Machine-learning estimates, not calculations

| formula | functional | remark | work of separation W<sub>sep</sub> [J/m2] |
|---|---|---|---|
| LuMg(110) grown on TiPtGe(110) | ML-r2SCAN+rVV10 | this method failed a lab check: work of separation | 3.15 |
| Re(0001) grown on BaAg<sub>2</sub>(011) | ML-r2SCAN+rVV10 | - | 2.16 |
| Fm-3m Al(100) on Pnma Ir2Si(010) | ML-r2SCAN+rVV10 | - | 3.98 |
| Pm-3m TiRu(100) on R-3m RbErO2(10-14) | ML-r2SCAN+rVV10 | this method failed a lab check: work of separation | 1.65 |
| LaMg(100) grown on GdScO<sub>3</sub>(100) | ML-r2SCAN+rVV10 | this method failed a lab check: work of separation | 1.53 |
| P6222 NbSi2(10-10) on Pm-3m LaPb3(100) | ML-r2SCAN+rVV10 | - | 2.08 |
| Cu(100) grown on MgPd(111) | ML-r2SCAN+rVV10 | - | 2.81 |
| Pm-3m TiRe(110) on P63/mmc Tl(10-11) | ML-r2SCAN+rVV10 | - | 2.26 |